Output of a DFT surrogate for possibly hypothetical materials:

ML-r2SCAN+rVV10 gives the hafnium carbide (110)/barium(110) interface (remark: this method failed a lab check) a W_sep of 2.5 J/m².

ML-r2SCAN+U gives Y2Mg16Mn3FeAs6O40 (P-1, triclinic) a predicted E_gap of 2.0 eV.

an ML model of the study of adsorption in HSE06+D4 (starting from r2SCAN's structures) gives a (111) slab of Ba2AuGeSi2 (Fmmm, orthorhombic) a COOH adsorption energy (HSE06+D4) of -1.6 eV.

ML-r2SCANh predicts that Cu16Os7O32Te (I222, orthorhombic) has a predicted E_gap of 0.8 eV.

ML-r2SCAN gives Ti2Mo5 (R-3m) an average linear thermal expansion coefficient at 300 K of 6 10⁻⁶/K.

ML-HSE06 + SOC gives the gallium arsenide/GeSn (12.5% Sn) heterojunction (substrate: GaAs(001)) (remark: this method failed a lab check) a conduction band lineup (Ge0.875Sn0.125 measured from GaAs) of -0.1 eV.

ML-r2SCAN with hybrid band edges predicts that amorphous Sc0.8Si0.2O1.6 on SiGe (remark: a learned potential made the glass; this method failed a lab check) has a conduction band offset (Sc0.8Si0.2O1.6 relative to SiGe) of 2.3 eV.

ML-r2SCAN+rVV10 gives Mo3Ge(100) (Pm-3n) on cadmium sulfide (100) (F-43m), lattice match 2 (remark: this method failed a lab check) a W_sep of 2.5 J/m².

ML-r2SCAN+rVV10 gives Tl4Au3Te4 (C2/m, monoclinic) a shear modulus of elasticity of 10 GPa.

ML-r2SCAN+rVV10 gives amorphous germanium-arsenic-antimony-tellurium (31 at.% Ge, 26 at.% As, 6 at.% Sb and 37 at.% Te) (remark: a learned potential made the glass) an energy of formation of 0.1 eV/atom.

an ML model of a learned potential gives a-Si-La-Ti-O (cation ratio Si:La:Ti = 56:32:12) a specific mass of 3.8 g cm⁻³.

ML-r2SCAN with HSE06's shift gives a-Sc27.3Hf11.2O57.8N3.7 (remark: a learned potential made the glass; this method failed a lab check) a predicted optical band gap (Tauc) of 4.5 eV.